Q: What does ML-r2SCAN give for Sr3HfZr24Sc2Cu6 (P1)?
A: The volume-specific absorption cross-section σ_abs/V of a small sphere in H₂O (700–1350 nm) is 4.31 μm²/μm³.

Q: What does ML-r2SCAN give for ordered Rb0.4Na0.6Pt2Pb (C2/m, #12)?
A: The volume-specific absorption cross-section σ_abs/V of a small sphere in H₂O (700–1350 nm) is 5.75 μm²/μm³.